Approximate values from a learned model for materials that may not exist (not first-principles results).

Calculations on In$_5$ZrLa (space group P4/mmm) with ML-r²SCAN yield an interband ε$_2$ at 3 eV of 12.
Calculations on P63mc AlN(10-10) on P3121 GeO2(10-10), fit 2 with ML-r2SCAN+rVV10 with HSE06 band edges yield a conduction-band edge of the film above that of the substrate of 1.8 eV.